Machine-learning estimates, not calculations

At the estimated r2SCAN+rVV10 level, Cmcm YGe(001) on Cmcm HfSi2(010) shows a work of separation per unit area of 2.2 J/m2.
According to estimated r2SCAN+rVV10, ScTaO4(010) with a CoAl(110) overlayer (remark: this method failed a lab check: work of separation) has a work of separation per unit area of 0.9 J/m2.
According to estimated r2SCAN+rVV10, Mo(110) with a Hf3Si2(110) overlayer has a work of separation per unit area of 5 J/m2.
At the estimated r2SCAN+rVV10 level, Fm-3m Pt(100) on Pm-3m ScAl3(110) shows a work of separation per unit area of 5.5 J/m2.